Within ML-r2SCAN meta-GGA, V<sub>4</sub>Ga<sub>12</sub>Fe<sub>9</sub>Ge<sub>3</sub>Ir<sub>4</sub> in Amm2 is found to have a Poisson ratio of 0.29.